ML estimates for known or invented materials (not first-principles results).

compound	symmetry	method	result
V3AgIr4Ru	I4/mmm, no. 139	ML-r²SCAN	free-carrier plasma frequency 4.16 eV
Pd2NiGa	Pc, no. 7	ML-r²SCAN	free-carrier plasma frequency 3.58 eV
Zr6PdIn	I4/mmm	ML-r²SCAN	free-carrier plasma frequency 3.10 eV
Os2TaAl	C2/m, no. 12	ML-r²SCAN	free-carrier plasma frequency 1.70 eV
Mg6PtP3	P2_1/m, no. 11	ML-r²SCAN	free-carrier plasma frequency 2.08 eV
MgSc6Te8	Fm-3m, no. 225	ML-r2SCAN, from the Fermi surface	average plasma frequency 3.49 eV
CaMg2AgAu4	R-3m, no. 166	ML-r²SCAN	free-carrier plasma frequency 5.84 eV
Cu4AgIn	F-43m, no. 216	ML-r²SCAN	free-carrier plasma frequency 7.06 eV
V4AuC2Sb	P-6m2, no. 187	ML-r²SCAN	free-carrier plasma frequency 3.13 eV
TiTa3N4	Pm-3m, no. 221	ML-r²SCAN	free-carrier plasma frequency 9.74 eV
Ti6CuP2	P-62m, no. 189	ML-r²SCAN	free-carrier plasma frequency 2.73 eV
Sr17MnNi5SeO27	P4/nmm	ML-r²SCAN	free-carrier plasma frequency 1.05 eV
Hf3La6Ga5	Immm	ML-r²SCAN	free-carrier plasma frequency 1.90 eV
ScMgTi2C	P4/mmm	ML-r²SCAN	free-carrier plasma frequency 2.53 eV
Mg3AlSnPd10	Pbam, no. 55	ML-r²SCAN	free-carrier plasma frequency 4.10 eV
SrLaSc2B4C8	P-4m2, no. 115	ML-r²SCAN	free-carrier plasma frequency 3.79 eV